Approximate values: calculated results with some random noise added.

Note on the Y-La pair (YCa–LaCa) in alpha-CaF₂ (remark: the host may rearrange around La_Ca–Y_Ca(0)): transition level above valence band (+1/0) with approximate r2SCAN is about 6.65 eV.
Property: conduction offset (film less substrate); system: C2/c Nb2O5(100) on P212121 GeF2(100); approximate r2SCAN+rVV10 with HSE06 band edges value: -3.5 eV.
In approximate r2SCAN+rVV10 with HSE06 band edges, the electron barrier from the lower sheet into the upper associated with a bismuth oxybromide/gallium(II) sulfide heterobilayer is about -1.4 eV.
What does approximate r2SCAN+rVV10 with HSE06 band edges give for the hole barrier from the lower sheet into the upper of a bismuth oxybromide/Sb₂Te₂Se heterobilayer (remark: this method failed a lab check: barrier for holes)? 2.76 eV.
The approximate HSE06 number for the binding energy (positive if they attract) (between neutral defects) of the H-H pair (Hᵢ–Hᵢ) in cubic diamond (C) is about 2.69 eV.
With exchange and correlation described by approximate HSE06, the binding energy (positive if they attract) (between neutral defects) for Se on As's site next to Sn on Ga's site in zinc-blende GaAs (F-43m) is 0.61 eV.
Approximate r2SCAN+rVV10 with HSE06 band edges predicts the electron barrier from the lower sheet into the upper for a PtTeSe/MoSTe heterobilayer (remark: unreliable, as it has next to no gap) to be -1.43 eV.
With exchange and correlation described by approximate r2SCAN, the solute-vacancy binding energy (positive if they attract) for Ag migration by the vacancy mechanism in Ru (P63/mmc, hcp, on Ru's site, paired with a vacancy of Ru) is about 0.43 eV.
For the transition level above valence band (0/-2) for the F-In pair (Fᵢ–In_Ge) in Ge-I, the approximate r2SCAN value is about 0.61 eV.
The predicted migration barrier (within the (0 0 1) plane) for migration of the Ar interstitial in 4H-SiC (#186, neutral charge state) (remark: At the highest saddle the closed shell isn't the lowest electronic state), using approximate r2SCAN, is about 2.6 eV.
We consider the GaP/Si(001) heterojunction with Na incorporated interstitially at the interface (at a coverage of 1.69 × 10¹⁴ atoms cm⁻²), for which the approximate HSE06 partition energy (inside GaP less inside Si) is about 0.1 eV.
For P-4m2 AlInP2(112) [zincblende (110)] on Pm-3m RbCaF3(110), approximate r2SCAN+rVV10 gives the work of separation as about 1.4 J/m².
Here the transition level above valence band (0/-1) for the O-Li pair (ON–LiAl) in wurtzite AlN (#186) is given by approximate PBE0 as 2.0 eV.
